Estimated by a model fitted to DFT

Q: What does ML-r²SCAN+rVV10 give for Pm-3m LaPb3(110) on C2/m CuAl(11-2)?
A: The work of separation is 1.8 J/m^2.

Q: What does ML-r²SCAN+rVV10 give for Pnma SrSnO3(001) on Pnma CsPbBr3(010)?
A: The work of separation is 0.67 J/m^2.